Machine-learning estimates:

Task: estimate the ML-r2SCAN with HSE06 band edges result for an O$_{\mathrm{Nd}}$ center in NdAlTeO$_6$ (space group #163) (remark: further charges may be stable; 4f levels left out).
Answer: charge-state transition level (+/0) referenced to the VBM 1.50 eV

Q: What does ML-r2SCAN with HSE06 band edges give for a Ti$_{\mathrm{Er}}$ center in ErMoO$_4$Cl (space group #12) (remark: further charges may be stable; 4f levels left out)?
A: The charge-state transition level (+/0) referenced to the VBM is 2.28 eV.

Task: estimate the ML-hybrid DFT (HSE06) result for a Se$_{\mathrm{Cd}}$ center in BeCdSe$_2$ (space group #115) (remark: further charges may be stable).
Answer: charge-state transition level (+/0) referenced to the VBM 0.52 eV

Q: What does ML-DD-RSH-CAM give for an As$_{\mathrm{S}}$ center in niobium trisulfide (space group #14) (remark: further charges may be stable)?
A: The charge-state transition level (+/0) referenced to the VBM is 0.46 eV.